Properties predicted by machine learning for real and hypothetical materials:

[ML-DFT (r2SCAN)] Lu2HfC2Br (P63/mmc): energy of formation = -1.07 eV/atom
[ML-DFT (r2SCAN)] La2Ge15Al2 (R-3m): energy of formation = -0.22 eV/atom
[ML-DFT (r2SCAN)] AlInMoRuS8 (R-3): energy of formation = -0.65 eV/atom
[ML-DFT (r2SCAN)] Ba4PtSi3 (Pmm2): energy of formation = -0.60 eV/atom
[ML-r2SCAN+rVV10] K2SiTeO6 (R3): energy of formation = -2.02 eV/atom
[ML-DFT (r2SCAN)] La6Y4MgSi7 (R3): energy of formation = -0.71 eV/atom
[ML-r2SCAN+U] Ni6GeO8 (Cmmm): energy of formation = -1.37 eV/atom
[ML-hybrid DFT (HSE06)] Mg9Ba6O4N7F (P1): energy of formation = -1.42 eV/atom